Surrogate-model predictions

TaN (11-20) (P-62m)/cubic Co (110) stack | surrogate r2SCAN+rVV10 | work of separation (WoS) 2.84 J/m2
orthorhombic CaAg (010)/rhombohedral RbSmS₂ (0001) stack | surrogate r2SCAN+rVV10 (remark: this method failed a lab check: work of separation) | work of separation (WoS) 0.3 J/m2
Pnma CaZrO3(100) on P-43m Cu3TaSe4(110) | surrogate r2SCAN+rVV10 | work of separation (WoS) 0.94 J/m2
cubic HoRh (111)/cubic Rb₂S (111) stack | surrogate r2SCAN+rVV10 (remark: this method failed a lab check: work of separation) | work of separation (WoS) 0.88 J/m2
orthorhombic TaNi₃ (001)/hexagonal Hf (10-10) stack | surrogate r2SCAN+rVV10 | work of separation (WoS) 4.71 J/m2
Ni (001) bonded to BaWO₄ (001) | surrogate r2SCAN+rVV10 (remark: this method failed a lab check: a work of adhesion's change between two substrates) | interfacial cleavage energy 1 J/m2
cubic LuMg (110)/orthorhombic BaCu₂S₂ (001) stack | surrogate r2SCAN+rVV10 (remark: this method failed a lab check: work of separation) | work of separation (WoS) 2.78 J/m2
cubic Au (110)/orthorhombic FeAl₃Si₂ (110) stack | surrogate r2SCAN+rVV10 | work of separation (WoS) 2.71 J/m2